Surrogate-model predictions

compound	system	method	pairing energy (energy cost of separating the pair) for Fermi energy at the conduction band edge [eV]
baddeleyite-type hafnium(IV) oxide	Mg at the Hf position next to the vanadium interstitial	ML-estimated hybrid DFT (HSE06)	-0.12